Q: What does ML-DFT (r2SCAN) give for RbTlTe2 (I4/mcm)?
A: The mean κ_lat at room temperature with no phonon–isotope scattering (r2SCAN phonon BTE) is 0.79 W/mK.

Task: estimate the ML-DFT (r2SCAN) result for the (110) surface of Au7BaAl2 (I4/mmm).
Answer: surface energy σ 0.68 J/m^2

Q: What does ML-r2SCAN+rVV10 give for the (20-25) facet of Bi2O3 (R-3m)?
A: The surface energy σ is 0.36 J/m^2.

Q: What does ML-r2SCAN+rVV10 give for Cu2ZrTeSeS (C2/m)?
A: The mean κ_lat at room temperature with no phonon–isotope scattering (r2SCAN phonon BTE) is 2.70 W/mK.